Formula & Space group & Theory & Remark & Result \\
\hline
C11H12N2S & P-1 & ML-r2SCAN+rVV10 & - & m_e* 5.0 mₑ \\
Cd0.25Mg0.75S0.9375Se0.0625–Si1−xGex (x = 0.0625) heterointerface, coherently strained to (001)-oriented GaAs & - & ML-HSE06 with spin–orbit coupling & this method failed a lab check & conduction band offset ΔE_c (positive if lower in Cd0.25Mg0.75S0.9375Se0.0625) -0.55 eV \\
RbLi2As & Pmmn & ML-r2SCAN+rVV10 & - & formation energy -0.70 eV atom⁻¹ \\
amorphous tantalum tellurium silicon hafnium oxide (Te/(Ta+Te+Si+Hf) = 0.24, Si/(Ta+Te+Si+Hf) = 0.23, Hf/(Ta+Te+Si+Hf) = 0.11) & - & ML-r2SCAN+rVV10 & a learned potential made the glass & E 74 GPa \\